Machine-learning estimates, not calculations

- Ag(111) on WO3(001) (monoclinic tungsten trioxide structure): estimated r2SCAN+rVV10 (remark: this method failed a lab check: a work of adhesion's change between two substrates) work of separation (WoS) 0.66 J/m²
- CdCl2(0001) [R-3m]/Sr4As2O(001) [I4/mmm]: estimated r2SCAN+rVV10 work of interfacial separation 0.27 J/m²
- Ni3Sn4(001) [C2/m]/Nb6C5(11-1) [C2/m]: estimated r2SCAN+rVV10 work of interfacial separation 2.81 J/m²
- PdTe(10-10) [P63/mmc]/V3B2(110) [P4/mbm]: estimated r2SCAN+rVV10 work of interfacial separation 3.39 J/m²
- ZrC(001) (rock salt structure)/V(110) interface: estimated r2SCAN+rVV10 (remark: this method has passed no lab check, and failed one on pairs that react) work of separation (WoS) 3.95 J/m²
- WC(10-10) [P-6m2]/Ti2AlN(0001) [P63/mmc]: estimated r2SCAN+rVV10 work of interfacial separation 6.49 J/m²
- V-ended V3Si(111) (A15 structure)/Zr(0001) interface: estimated r2SCAN+rVV10 (remark: this method has passed no lab check, and failed one on pairs that react) work of separation (WoS) 4.1 J/m²
- PtGe(001) [Pnma]/TaB(010) [Cmcm]: estimated r2SCAN+rVV10 work of interfacial separation 4.06 J/m²
- Ti(10-11) [P63/mmc]/MnSb(10-11) [P63/mmc]: estimated r2SCAN+rVV10 work of interfacial separation 3.54 J/m²
- I4/mmm Gd2BiO2(001) on R-3m KErS2(10-11): estimated r2SCAN+rVV10 (remark: this method failed a lab check: work of separation) work of interfacial separation 1.46 J/m²
- NbAu2(11-20) [P6/mmm]/SrPd2(110) [Fd-3m]: estimated r2SCAN+rVV10 work of interfacial separation 2.94 J/m²
- InGaAs2(100) [P-4m2] [zincblende (110)]/BaZnF4(010) [Cmc21]: estimated r2SCAN+rVV10 work of interfacial separation 0.63 J/m²
- TiO2(001) (anatase structure)/CuAu(101) interface: estimated r2SCAN+rVV10 (remark: this method failed a lab check: a work of adhesion's change between two substrates) work of separation (WoS) 0.87 J/m²
- BaBr2(001) [Pnma]/Ag2BaGeS4(110) [I-42m]: estimated r2SCAN+rVV10 work of interfacial separation 0.53 J/m²
- CuAl2(101) [I4/mcm]/NbRh3(100) [Pm-3m]: estimated r2SCAN+rVV10 work of interfacial separation 4.62 J/m²
- Rh2P(100) [Fm-3m]/NiSi(001) [Pnma]: estimated r2SCAN+rVV10 work of interfacial separation 4.76 J/m²
- Ca2Ge(011) [Pnma]/RbTmO2(10-14) [R-3m]: estimated r2SCAN+rVV10 work of interfacial separation 1 J/m²
- WP2(010) [Cmc21]/V2AlC(10-10) [P63/mmc]: estimated r2SCAN+rVV10 work of interfacial separation 1.68 J/m²
- Sr(111) on MgF2(110) (rutile structure): estimated r2SCAN+rVV10 (remark: this method failed a lab check: a work of adhesion's change between two substrates) work of separation (WoS) 0.51 J/m²
- MgTe(10-10) [P63mc]/ScBO3(10-14) [R-3c]: estimated r2SCAN+rVV10 work of interfacial separation 0.95 J/m²
- YPt3(110) [Pm-3m]/BN(110) [F-43m]: estimated r2SCAN+rVV10 (remark: this method failed a lab check: work of separation) work of interfacial separation 1.88 J/m²
- F-43m InAs(110) on I4/mmm OsAl2(101): estimated r2SCAN+rVV10 work of interfacial separation 1.94 J/m²
- BaO2(110) [I4/mmm]/Na2Te(110) [Fm-3m]: estimated r2SCAN+rVV10 work of interfacial separation 0.33 J/m²
- Pd2Si(10-10) [P-62m]/Na(110) [Im-3m]: estimated r2SCAN+rVV10 work of interfacial separation 1.7 J/m²
- ZrN(100) [Fm-3m]/NbGe2(0001) [P6222]: estimated r2SCAN+rVV10 work of interfacial separation 2.22 J/m²
- HfTe2(0001) [P-3m1]/TlErS2(0001) [R-3m]: estimated r2SCAN+rVV10 (remark: this method failed a lab check: work of separation) work of interfacial separation 0.24 J/m²
- VIr3(111) [Pm-3m]/Ti2C(111) [Fd-3m]: estimated r2SCAN+rVV10 work of interfacial separation 5.88 J/m²
- LiO(10-10) [P63/mmc]/AlN(10-10) [P63mc]: estimated r2SCAN+rVV10 work of interfacial separation 1.24 J/m²
- TmTl(100) [Pm-3m]/BaZnF4(110) [Cmc21]: estimated r2SCAN+rVV10 (remark: this method failed a lab check: work of separation) work of interfacial separation 2.57 J/m²
- SrPd5(11-21) [P6/mmm]/Nb5Si3(110) [I4/mcm]: estimated r2SCAN+rVV10 work of interfacial separation 3.84 J/m²
- HfO2(110) [Fm-3m]/MgWO4(010) [P2/c]: estimated r2SCAN+rVV10 work of interfacial separation 1.17 J/m²
- LuPd(100) [Pm-3m]/BaWO4(112) [I41/a]: estimated r2SCAN+rVV10 (remark: this method failed a lab check: work of separation) work of interfacial separation 1.42 J/m²